crystal  symmetry  theory  predicted electronic band gap [eV]
trigonal NiSb3O6  P-3  ML-r2SCAN+U  1.84